ML-HSE06 on a learned potential's paths predicts that Na migration by the vacancy mechanism in KNaPtO2 (space group Pmmn) (charge: 3, path: the easiest) has a migration barrier of 0.63 eV.